Q: What does ML-DFT-r2SCAN give for Cs2H2Cl3F [Fmm2]?
A: The ε_∞ (r2SCAN) is 2.3.

Q: What does ML-DFT-r2SCAN give for Ca2GeO4 (calcium orthogermanate) [P21/c]?
A: The ε_∞ (r2SCAN) is 3.2.

Task: estimate the ML-DFT-HSE06 result for NaLaSn2Se4 [P2/m].
Answer: high-frequency dielectric constant ε_∞ 9

Task: estimate the ML-DFT-HSE06 result for AgTaO3 (silver tantalate) [Fd-3m].
Answer: high-frequency dielectric constant ε_∞ 5.0